ML estimates for real and hypothetical materials (not simulated directly).

a largely disordered Nb3Ni electrode on a-ZrO2 was studied in ML-r2SCAN (remark: a learned potential made the glass), where its rigid work of separation equals 3.6 J/m2.
a crystalline Ni3Ru electrode on a-ZrO2 was studied in ML-r2SCAN (remark: a learned potential made the glass), where its rigid work of separation equals 1.6 J/m2.
a crystalline ZrAlN2 electrode on a-SiO2 was studied in ML-r2SCAN (remark: a learned potential made the glass), where its rigid work of separation equals 1.9 J/m2.
Within ML-r2SCAN, Hf3W on amorphous Al2O3 with 7 O/nm² between them (remark: a learned potential made the glass) is found to have a rigid work of separation of 2.6 J/m2.
Within ML-r2SCAN, a crystalline Pt3Ru electrode on a-HfO2 (remark: a learned potential made the glass) is found to have a rigid work of separation of 1.5 J/m2.
Within ML-r2SCAN, Mg3Ir on amorphous HfO2 with 4.5 O/nm² between them (remark: a learned potential made the glass) is found to have a rigid work of separation of 3.4 J/m2.
Within ML-r2SCAN, a crystalline Ti3TaC4 electrode on a-Al2O3, with 4.5 interfacial O atoms per nm² (remark: a learned potential made the glass) is found to have a rigid work of separation of 2.6 J/m2.
a crystalline PtHf electrode on a-HfO2 was studied in ML-r2SCAN (remark: a learned potential made the glass), where its rigid work of separation equals 3.9 J/m2.